Surrogate-model predictions

Task: estimate the ML-estimated HSE06 result for the Fe_Ti-S_O pair in anatase TiO2.
Answer: binding energy for Fe_Ti(-1) + S_O(0) → Fe_Ti–S_O(-1) 0.29 eV

Q: What does ML-estimated HSE06 give for a complex of Y at a site normally held by Hf and the Nb_Hf substitutional defect at nearest-neighbour separation in ferroelectric orthorhombic HfO2?
A: The neutral complex dissociation energy is 3.51 eV.

Q: What does surrogate HSE06 give for a nearest-neighbor pair of interstitial Mn and As in place of one Si atom in silicon?
A: The energy gain upon As_Si(+1) + Mn_i(+1) → As_Si–Mn_i(+2) is -0.3 eV.

Q: What does estimated HSE06 give for Sn on the Zr sublattice as a nearest neighbour of the Ta-on-Si substitution in zircon, ZrSiO4?
A: The Fermi-level-dependent binding energy at the valence band's top is 0.04 eV.

Task: estimate the surrogate HSE06 result for As occupying one Mg site adjacent to the Mg monovacancy in MgO in Fm-3m.
Answer: binding energy of the complex formed via As_Mg(-1) + v_Mg(-2) → As_Mg–v_Mg(-3) -0.45 eV

Q: What does ML-HSE06 give for a nearest-neighbor pair of Sc substituting for C and a Ru_C substitution in 4H-SiC in P63mc?
A: The binding energy for E_F pinned at the valence band's top is -0.78 eV.

Task: estimate the ML-estimated HSE06 result for the Fe_i defect in the first coordination shell of P at a site normally held by N in cubic BN.
Answer: binding energy (positive if they attract) (P_N(0) + Fe_i(+1) → P_N–Fe_i(+1)) 0.29 eV

Task: estimate the ML-predicted HSE06 result for F on O's site next to Fe on La's site in hexagonal La2O3.
Answer: charge-conserving binding energy for F_O(+1) + Fe_La(0) → F_O–Fe_La(+1) 0.18 eV

Task: estimate the ML-HSE06 result for Ti occupying one Sn site and Si on the Sn sublattice on neighbouring sites in rutile SnO2.
Answer: binding energy (Fermi level at the valence band's top) 0.24 eV

Q: What does ML-HSE06 give for the 1NN complex of the V_N defect with the Se_N substitutional defect in w-AlN?
A: The defect-pair binding energy for Se_N(+1) + v_N(+2) → Se_N–v_N(+3) is -0.6 eV.

Q: What does ML-predicted HSE06 give for substitutional Ga on the Si site immediately neighbouring an empty Hf lattice site in hafnon, HfSiO4?
A: The energy released by the reaction Ga_Si(-1) + v_Hf(-3) → Ga_Si–v_Hf(-4) is -0.28 eV.

Task: estimate the surrogate HSE06 result for Sc on the Zr sublattice in the first coordination shell of Zn on the Zr sublattice in monoclinic ZrO2 in P21/c.
Answer: binding energy, neutral complex from neutral partners 0.92 eV